Machine-learning estimates, not calculations

{"formula": "tetragonal LaOF (001) on monoclinic Al₂O₃ (100)", "xc": "surrogate r2SCAN+rVV10", "work of separation [J/m²]": 0.88}
{"formula": "orthorhombic Ga (001) on orthorhombic ZnCl₂ (100)", "xc": "surrogate r2SCAN+rVV10", "remark": "this method failed a lab check: work of separation", "work of separation [J/m²]": 0.6}